Approximate values from a learned model for real and hypothetical materials (not simulated directly)

Formula & Space group & Case & Functional & Remark & Result \\
\hline
K$_{3}$Rb$_{3}$I$_{2}$O$_{10}$ & Pca2$_{1}$ & oxygen-site vacancy & ML-HSE06 & further charges may be stable & transition level above valence band (+1/0) 1.19 eV \\
PbBiAuS3 & R3m & - & ML-r²SCAN and r²SCAN+rVV10 & - & electronic permittivity 10.3 \\
SiSe & F222 & (110) surface, from the bulk band edges & ML-HSE06 & - & ionization potential 5.40 eV \\
In$_{0.625}$Al$_{0.0625}$Ga$_{0.3125}$As/Al$_{0.375}$Ga$_{0.625}$Sb heterojunction on InP(110) & - & - & ML-HSE06+SOC & this method failed a lab check & electron barrier from the first layer into the second 0.76 eV \\
EuMo6S8 & P-1 & (010) surface & ML-r2SCAN & - & work function 4.93 eV \\
LaGa$_{2}$Al & I4/mmm & - & ML-r2SCAN & - & bulk modulus 64 GPa \\
Y$_{2}$ScS$_{3}$Br$_{3}$ & P2 & - & ML-HSE06 & - & predicted band gap 3.51 eV \\
Cs2(UO2)2(SO4)3 & P-421m & neutral O vacancy, O-rich & ML-r2SCAN & - & formation energy 1.63 eV \\
CdGe$_{7}$S$_{8}$ & R3m & temperature: 300 & ML-r²SCAN+rVV10 & - & mean lattice thermal conductivity with one isotope of each element at 300 K by the Boltzmann equation in r2SCAN 2.88 W/(m K) \\
amorphous Si89Ni11 oxynitride with 62% N & - & - & ML-r²SCAN with HSE06's shift & a learned potential made the glass; this method failed a lab check & predicted Tauc gap 4.05 eV \\
Hf$_{2}$GeNi$_{3}$PdAs$_{4}$ & Pm & - & ML-r2SCAN & - & plasma frequency 1.84 eV \\
BaZnF$_{4}$(010)/cubic GeTe(111) & - & - & ML-r²SCAN+rVV10 with HSE06 band edges & - & valence offset (film less substrate) -4.92 eV \\
HfYCaO$_{x}$ glass (Hf:Y:Ca = 60:31:9) & - & - & ML-r²SCAN+rVV10 & a learned potential made the glass & Young's modulus 129 GPa \\
manganese in copper at 500 K & - & - & ML-r2SCAN & - & free energy of segregation to grain boundaries -0.24 eV \\
Nb$_{6}$Te$_{2}$Mo$_{21}$Se$_{4}$ & I4mm & - & ML-r²SCAN+rVV10 & - & formation energy -0.26 eV/atom \\
HfLaSiO$_{x}$ glass (Hf:La:Si = 67:25:8) & - & - & ML-r²SCAN+rVV10 & a learned potential made the glass & density 8.04 g/cm³ \\